* Y3NiZn3Ge2 [P-62m]: ML-r2SCAN predicted band gap 0.0 eV
* C15H17N3O4 [P-1, No. 2]: ML-r²SCAN+rVV10 bulk modulus 14 GPa
* CoNiAl2(110) surface [P4/mmm, No. 123]: ML-r2SCAN surface energy 2.1 J/m2
* Ba2Ca3Ti5Cu12S9O9(101) surface [P21/m, No. 11]: ML-r2SCAN surface energy 0.7 J/m2
* trigonal GaPO4(10-10)/tetragonal SnO2(101) stack, fit 3: ML-r²SCAN+rVV10 (remark: this method failed a lab check) work of separation 1.1 J/m²
* HgHf [R-3m, No. 166]: ML-r2SCAN energy of formation -0.1 eV/atom
* InPSe2S2 [P222, No. 16]: ML-r²SCAN+rVV10 (remark: without LO-TO splitting) top optical phonon 527 cm-1
* K2TlInTe4 [I-42m, No. 121], In vacancy (V_In): ML-HSE06 (remark: further charges may be stable) transition level above valence band (0/-1) 0.7 eV